AlYBa2S5 (0001) (space group R-3m, No. 166), from the bulk band edges | ML-r²SCAN+rVV10 | IP 5.04 eV